Compound & Symmetry & System & Theory & Migration barrier [eV] \\
\hline
triclinic C$_{16}$H$_{19}$BrO$_{3}$ & P-1 & $\mathrm{v_{O}}$ migration, ion charge: -2, path: the easiest & ML-r2SCAN on a learned potential's paths & 1.10 \\
hexagonal Mg$_{3}$Al$_{4}$C$_{4}$S & P6$_{3}$/mmc & Al interstitial migration, ion charge: 1, path: the easiest & ML-HSE06 on a learned potential's paths & 0.85 \\
Ho3SbO7 & Cmcm & Ho migration by the vacancy mechanism, charge: 3, path: the easiest & ML-r2SCAN on a learned potential's paths & 2.58 \\
AgMnPO4 & P-1 & Ag migration by the vacancy mechanism, charge: 2, path: the easiest & ML-r2SCAN+U on a learned potential's paths & 0.35 \\
thortveitite-type In$_{2}$Si$_{2}$O$_{7}$ & - & $\mathrm{v_{In}}$ migration, ion charge: 3, path: the easiest & ML-r2SCAN on a learned potential's paths & 1.95 \\
tetragonal Ca$_{3}$Ti$_{2}$O$_{7}$ & I4/mmm & Ca interstitial migration, ion charge: 2, path: the easiest & ML-HSE06 on a learned potential's paths & 0.87 \\
monoclinic Sr$_{2}$CrNbS$_{6}$ & C2/m & $\mathrm{v_{S}}$ migration, ion charge: -2, path: the easiest & ML-HSE06 on a learned potential's paths & 0.71 \\
triclinic GeAs$_{2}$O$_{7}$ & P-1 & $\mathrm{v_{O}}$ migration, ion charge: -2, path: the easiest & ML-r2SCAN+rVV10 on a learned potential's paths & 1.01 \\